Within ML-r2SCAN, Cd3GdRhO6 [R-3c] is found to have a Curie Weiss temperature of -8 K.
Within ML-r2SCAN, La2ZrCu5BiSb3 [Cmc21, no. 36] is found to have a Curie Weiss temperature of 42 K.